crystal, space group, theory, ΔE to next CB (same spin) [eV]
FeGeLaO₇Ti, P3₂21, ML-r²SCAN+U, 0.01
FeNpO₆Pd, P3̄1c, ML-r²SCAN+U, 0.01